# Neural-network predictions for real and hypothetical materials (not simulated directly)

ML-r²SCAN run on Al1 H1 Li3 Se5 Y1 [P2, no. 3] (remark: without LO-TO splitting) finished: highest Γ-point phonon frequency = 1241 cm^-1